- interface between Tl(0001) and Sn-terminated SrSnO3(010) (orthorhombic perovskite structure): ML-r²SCAN+rVV10 with HSE06 band edges Φ_Bn 0.67 eV
- RbAgZrCl6 (space group P-31c): ML-r²SCAN+rVV10 valence-band hole effective mass 22.8 m_e